Output of a DFT surrogate (not calculations)

Task: estimate the ML-r²SCAN result for Y6Zr9Sn3Ge2N7 (space group P4/mmm).
Answer: net spin moment 0.00 μ_B/atom

Q: What does ML-r²SCAN give for Nb3Al3N (space group Fd-3m)?
A: The net spin moment is 0.00 μ_B/atom.

Task: estimate the ML-HSEsol result for Sr3Al2P4 (space group Pnma).
Answer: net spin moment 0.00 μ_B/atom

Q: What does ML-r²SCAN give for GdMg (space group Cmcm)?
A: The net spin moment is 0.00 μ_B/atom.